About these data: all values are estimated by a machine-learned model of the named method and are neither calculated nor measured. Some random noise has been added.

We consider the NiAl(110)/C40-type VSi2(11-21) boundary decorated with 10.5 atoms/nm² of Cl (remark: not checked against measurements), for which the ML-r2SCAN relaxed separation energy per unit area is 0.34 J/m².
According to ML-HSE06, the neutral binding energy (referenced to the two isolated neutral defects, positive if pairing is favoured) for a single Mn interstitial paired with interstitial Ta at nearest-neighbour distance in SiGe (F-43m) equals about 1.0 eV.
We consider the Au(001)/zircon-type ZrSiO4(101) boundary decorated with 6.8 Zr atoms per square nanometre (remark: not checked against measurements), for which the ML-r2SCAN work of separation (relaxed separated slabs minus the joined interface, per unit area, with the impurity on its preferred side) is 1.9 J/m2.
For the pair stabilization energy (energy saved by combining two neutral defects into a neutral complex) of the first-neighbour pair formed by one H atom adsorbed on the sheet and one Zn atom in place of a host W atom in monolayer WS2, ML-HSE06 yields about 2.3 eV.
Entry for the Au interstitial at the boundary between SiGe(001) and a film of Os (remark: an idealized interface): ML-r2SCAN segregation energy per atom (most stable interface position minus a position inside the semiconductor) = -2.1 eV.
